Neural-network predictions for known or invented materials (not simulated directly):

LaY2Bi3F18 [P-1] by ML-r2SCAN -> electron effective mass 3 electron masses